Provenance: each value below was estimated by a machine-learned model emulating the named method, and none was calculated or measured. Some random noise has been added.

Surrogate r2SCAN+rVV10 | Sb(0001) on Re-terminated ReB2(0001) with an amount of Cr equivalent to 1.14 ML where the two meet (remark: this method has passed no lab check, and failed one on pairs that react) | relaxed film-substrate work of separation | about 2.7 J/m2
Surrogate HSE06 | an interstitial Cl atom bound to a monovacancy with four C substituted in its first shell in diamond cubic silicon (remark: all defects neutral) | interstitial trapping energy | about 3.7 eV
The entry for a H-for-As substitution paired with an Al-site vacancy in zinc-blende aluminum arsenide (F4̄3m, cubic) records the surrogate HSE06 complex binding energy (neutral pair from neutral constituents, isolated defects minus complex) as 1.9 eV.
With exchange and correlation described by surrogate HSE06, the association energy (neutral defects, > 0 is attractive) for bismuth on the oxygen site adjacent to palladium on the titanium site in rutile titania (P42/mnm, #136) is 3.8 eV.
What does surrogate r2SCAN give for the energy of segregation (dopant at the optimal interface site minus dopant in the semiconductor) of the Ti interstitial at the boundary between Si(110) and a film of HfGe2 (remark: an idealized interface)? -2.1 eV.
Surrogate HSE06 predicts the E_b (energy cost of separating the pair) for neutral defects for an Ag_Si-Al_Ge pair in zinc-blende Si₀.₅Ge₀.₅ (an ordered alloy) to be 0.7 eV.
The surrogate HSE06 result for the association energy for neutral defects (positive means attraction) of substitutional Cd complexed with substitutional Co (Cd(Ge)–Co(Ge)) in Ge is 0.7 eV.
Our surrogate HSE06 estimate of the binding energy (neutral defects, isolated defects minus complex) for the Sb-Hf pair (Sb(P)–Hf(i)) in zincblende gallium phosphide is about 0.17 eV.
Entry for the boron-cobalt pair (B_Si–Co_i) in zinc-blende SiGe (long-range-ordered alloy): surrogate HSE06 binding energy (positive if they attract) (between neutral defects) = 1.3 eV.
The surrogate HSE06 functional places the pairing energy (neutral pair from neutral constituents, positive if bound) for the (Liᵢ + Pt_{Si}) complex in zinc blende Si₀.₅Ge₀.₅ (an ordered alloy) at about 1.3 eV.
With the surrogate r2SCAN functional, the bulk-to-interface transfer energy (dopant energy at the best interface site minus that in the semiconductor) for interstitial Cr sitting between the Nb2Se film and the Si(001) surface (remark: an idealized interface) works out to -1.1 eV.
The value we adopt for the surrogate r2SCAN segregation energy (final minus initial energy as the dopant leaves the semiconductor interior for the best interface site) of a single Au interstitial at the Ge(110) face beneath a layer of Ni2Ge (remark: an idealized interface) is -2.50 eV.
Going by surrogate r2SCAN+rVV10, the relaxed work of separation (impurity left on the energetically preferred surface) for the interface between Cu(111) and Hf-terminated HfB2(0001) containing N at a dose of 2.6e14 cm^-2 (remark: this method has passed no lab check, and failed one on pairs that react) should be 3.6 J/m2.
Evaluating the interfacial work of separation for Al(001) bonded to HfC(110) with 0.42 ML of H in between (remark: not checked against measurements) with surrogate r2SCAN gives 2.3 J/m2.
What does surrogate HSE06 give for the binding energy of the complex for neutral pair from neutral constituents (positive = bound) of a vacancy of S next to Br on S's site in zinc-blende ZnS (F-43m)? 1.5 eV.
For a pair made of the Hf interstitial and N-site P in h-BN (#194), the surrogate HSE06 Eb (neutral pair from neutral constituents, positive = bound) is about 1.5 eV.
The surrogate HSE06 data give the pair binding energy (positive means attraction) for neutral defects for the complex formed by Nb on a lattice site and interstitial Ti in diamond-cubic germanium (Fd3̄m, No. 227) as 2.0 eV.
Next is a complex of interstitial Pt and Mn at a substitutional site in Si, where surrogate HSE06 puts the pairing energy for neutral defects (positive if bound) at about 2.8 eV.
